# Output of a DFT surrogate for real and hypothetical materials (not simulated directly)

crystal; symmetry; case; functional; surface energy [J m-2]
BaLa6Hf(BO3)8; R-3; (10-14) surface; ML-r2SCAN; 0.91
indium(III) sulfide; R-3; (10-11) surface; ML-r2SCAN; 0.34
MgIrGa; Pnma; (001) surface; ML-r2SCAN; 1.30
Hf5CSi3; P6_3/mcm; (0001) surface; ML-r2SCAN; 2.19
Sn3ZrO8; P2; (021) surface; ML-r2SCAN; 1.55
K3LiPb2O6; C2/m; (110) surface; ML-r2SCAN; 0.55
Zr2CuGe4; Amm2; (011) surface; ML-r2SCAN; 1.35
Y16Mo15O48Te; P-1; (011) surface; ML-r²SCAN+U; 1.50
AsOHF2; Pnma; (100) surface; ML-r²SCAN+rVV10; 0.15
Ta3CO; R3m; (01-18) surface; ML-PBEsol; 2.18
Mn5Si4; Pnma; (301) surface; ML-PBEsol; 2.50
Nb5Ga3C; P63/mcm; (21-32) surface; ML-r2SCAN; 2.47